# A fitted model's guesses for real and hypothetical materials (not simulated directly)

ML-r²SCAN and r²SCAN+rVV10 gives CsYZnSe$_{3}$ in Cmcm a high-frequency relative permittivity of 5.02.
ML-PBEsol+U predicts that Fe$_{2}$O(AsO$_{4}$) in C2/c has a static relative permittivity of 20.4.
an ML model of a dielectric-dependent hybrid + spin-orbit coupling gives the KSbO$_{3}$/AgSb$_{0.25}$Nb$_{0.75}$O$_{3}$ heterojunction, pseudomorphic on BaHf$_{0.5}$Sn$_{0.5}$O$_{3}$(001) (remark: this method failed a lab check) an E$_{c}$(AgNb$_{0.75}$Sb$_{0.25}$O$_{3}$) - E$_{c}$(KSbO$_{3}$) of 1.75 eV.
ML-r2SCAN meta-GGA gives gamma(H)-Bi$_{2}$MoO$_{6}$ a predicted energy gap of 2.17 eV.
ML-r²SCAN with HSE06 band edges gives Cd on SiGe(001) (remark: this method failed a lab check) an electron injection barrier of 0.88 eV.
ML-r2SCAN meta-GGA predicts that AgY$_{3}$Se$_{6}$ in P2$_{1}$/m has a clamped-ion permittivity ε$_{∞}$ computed with the r2SCAN functional of 9.3.
ML-r2SCAN meta-GGA gives Zr$_{0.57}$Si$_{0.13}$Se$_{0.2}$S$_{0.1}$ glass (remark: a learned potential made the glass) a total dielectric constant (electronic + ionic) of 18.7.
ML-r2SCAN meta-GGA predicts that amorphous SiO$_{2}$/HfO$_{2}$ with a mixed-oxide dipole layer (50% Ba, 50% Ge) (remark: a learned potential made the glass; this method failed a lab check; the HfO2 is largely crystalline) has a threshold-voltage change (ΔV$_{TH}$) of -0.804 V.